Estimated by a model fitted to DFT

Cmcm Zr3AlN(001) on P4/mmm NbIr(100); ML-r²SCAN+rVV10; ideal work of separation (W_sep): 4.7 J m⁻²
I-43d Cu15Si4(110) on Pm-3m NbIr3(110); ML-r²SCAN+rVV10; ideal work of separation (W_sep): 4.7 J m⁻²
Fm-3m Rb2PtCl6(111) on Cccm SrGa2Te4(010); ML-r²SCAN+rVV10; ideal work of separation (W_sep): 0.4 J m⁻²
Pm-3m SmRh(111) on P-3m1 CaMg2As2(10-11); ML-r²SCAN+rVV10 (remark: this method failed a lab check: work of separation); ideal work of separation (W_sep): 1.7 J m⁻²
Pm-3m VIr3(100) on I4/mmm Sr4As2O(001); ML-r²SCAN+rVV10 (remark: this method failed a lab check: work of separation); ideal work of separation (W_sep): 1.8 J m⁻²
Fd-3m LiGa(111) on P63/m Si3N4(0001); ML-r²SCAN+rVV10 (remark: this method failed a lab check: work of separation); ideal work of separation (W_sep): 2.4 J m⁻²
Fm-3m YB12(100) on Pcca BiGaO3(001); ML-r²SCAN+rVV10 (remark: this method failed a lab check: work of separation); ideal work of separation (W_sep): 1.7 J m⁻²
P6_3/mmc Ru(0001) on Fm-3m La(100); ML-r²SCAN+rVV10; ideal work of separation (W_sep): 3.6 J m⁻²
Pnma IrSi(101) on P3121 IrGe4(0001); ML-r²SCAN+rVV10; ideal work of separation (W_sep): 2.5 J m⁻²
P-3m1 SnS2(0001) on P-3m1 MgBe2N2(0001); ML-r²SCAN+rVV10; ideal work of separation (W_sep): 0.4 J m⁻²
P63/mmc Re(10-10) on P3121 BeF2(10-11); ML-r²SCAN+rVV10 (remark: this method failed a lab check: work of separation); ideal work of separation (W_sep): 0.7 J m⁻²
R-3m Bi4Se3(0001) on I4/mmm Pt2Si(112); ML-r²SCAN+rVV10; ideal work of separation (W_sep): 1.1 J m⁻²
P-4m2 AlInP2(112) [zincblende (110)] on P4mm BaTiO3(110); ML-r²SCAN+rVV10; ideal work of separation (W_sep): 1.5 J m⁻²
P63mc CdS(10-10) on P-3m1 Nd2O2S(0001); ML-r²SCAN+rVV10; ideal work of separation (W_sep): 0.9 J m⁻²
Pna2_1 MgSiN2(100) on P-3m1 CaZn2As2(10-11); ML-r²SCAN+rVV10; ideal work of separation (W_sep): 1.1 J m⁻²
Fm-3m ScS(100) on Pnma GeS(001); ML-r²SCAN+rVV10 (remark: this method failed a lab check: work of separation); ideal work of separation (W_sep): 0.7 J m⁻²
P63/mmc Ti(0001) on P6/mmm ScB2(11-20); ML-r²SCAN+rVV10; ideal work of separation (W_sep): 4.4 J m⁻²
Ti-terminated Ti2AlN(0001) with a Be(0001) overlayer; ML-r²SCAN+rVV10 (remark: this method has passed no lab check, and failed one on pairs that react); separation work: 4.6 J m⁻²
Fm-3m Co2FeAl(110) on P4_2/mnm V8N(110); ML-r²SCAN+rVV10; ideal work of separation (W_sep): 4.5 J m⁻²
Fm-3m HgPo(100) on P63/mmc Co(10-10); ML-r²SCAN+rVV10; ideal work of separation (W_sep): 2 J m⁻²
P-6m2 MoP(0001) on P4/mmm CuAu(110); ML-r²SCAN+rVV10; ideal work of separation (W_sep): 3.8 J m⁻²
Pm-3m TlBr(110) on Pm-3m KTaO3(110); ML-r²SCAN+rVV10; ideal work of separation (W_sep): 0.8 J m⁻²
I4_1md TaAs(001) on Pm-3m ZrRh3(110); ML-r²SCAN+rVV10; ideal work of separation (W_sep): 4.9 J m⁻²
Fm-3m YSe(100) on Pca2_1 CoAsS(100); ML-r²SCAN+rVV10 (remark: this method failed a lab check: work of separation); ideal work of separation (W_sep): 2.1 J m⁻²